We used a machine-learned model to estimate what the named method would give for every value below; these are not calculations or measurements. Some random noise has been added.

The ML-HSE06 functional places the neutral binding energy (referenced to the two isolated neutral defects, positive if pairing is favoured) for a pair of adjacent defects in HfSiO4 comprising Bi occupying one Hf site and interstitial Mo at 2.45 eV.
At the ML-HSE06 level, the neutral-state binding energy for Cr occupying one Al site next to substitutional S on the N site in AlN (P63mc) is 1.20 eV.
Result for the first-neighbour pair formed by Co on the W sublattice and Al at an interstitial site in bulk 2H-WS2, ML-HSE06 level, defect binding energy (pair and separate parts all uncharged, positive means bound): about 2.6 eV.
The ML-HSE06 defect-defect binding energy for the nearest-neighbour pair of interstitial Pt and Sn substituting for Ti in rutile TiO2 (remark: all defects neutral) is 0.32 eV.
With ML-HSE06, the binding energy (energy released when two neutral defects form a neutral pair) for the H_Te substitutional defect next to interstitial F in zinc-blende ZnTe is 2.2 eV.
When a single Co atom replacing Mo paired with a single Zn adatom at nearest-neighbour distance in monolayer MoSe2 (remark: all defects neutral) is treated with ML-HSE06, the pair binding energy is about 1.95 eV.
The predicted neutral binding energy (referenced to the two isolated neutral defects, positive if pairing is favoured) for the first-neighbour pair formed by the Ni-on-Ge substitution and substitutional Br on the O site in quartz-type GeO2, using ML-HSE06, is 5.1 eV.
Density functional theory with ML-HSE06 puts the pair binding energy for cubic BN with Y at a site normally held by B sitting right next to the P_B substitutional defect (remark: all defects neutral) at about 0.65 eV.
ML-HSE06 | Cu at a site normally held by In paired with C on the As sublattice at nearest-neighbour distance in InGaAs2 | defect binding energy (pair and separate parts all uncharged, positive means bound) | -0.4 eV
This section concerns Ge at a site normally held by Hf and substitutional Co on the Hf site in adjacent positions in the Hf0.5Zr0.5O2 in hafnia's polar orthorhombic form, with Hf and Zr in alternate (001) planes lattice, whose pairing energy (isolated neutral defects minus neutral pair, positive if bound) in ML-HSE06 is 1.0 eV.
In ML-HSE06, the neutral-state binding energy associated with an extra Ag atom on the monolayer and Ga at a site normally held by Mo in adjacent positions in the monolayer MoSe2 lattice is 1.47 eV.
In this work, the defect binding energy (pair and separate parts all uncharged, positive means bound) for a single Ag interstitial and Si occupying one O site on neighbouring sites in monoclinic HfO2 at the ML-HSE06 level is 2.83 eV.
We report the ML-HSE06 complex binding energy (sum of the two neutral formation energies minus that of the neutral pair) for a single Cr interstitial in the first coordination shell of a single Ni interstitial in HfO2 (Pca21) as 1.0 eV.
With ML-HSE06, the binding energy for F at an interstitial site trapped at a vacant O site in Cu2O (Pn-3m) (remark: all defects neutral) is 1.8 eV.
With exchange and correlation described by ML-HSE06, the pair stabilization energy (energy saved by combining two neutral defects into a neutral complex) for Al at a site normally held by B and S substituting for As side by side in zinc-blende BAs is 1.54 eV.
The ML-HSE06 pair stabilization energy (energy saved by combining two neutral defects into a neutral complex) for one Ta atom in an interstitial position adjacent to the Cl interstitial in La2O3 is 4.3 eV.
This section concerns an interstitial Co atom in the first coordination shell of Sb substituting for O in Al2O3 (C2/m), whose pair binding strength (energy by which the neutral pair lies below its separate neutral constituents) in ML-HSE06 is about 4.47 eV.
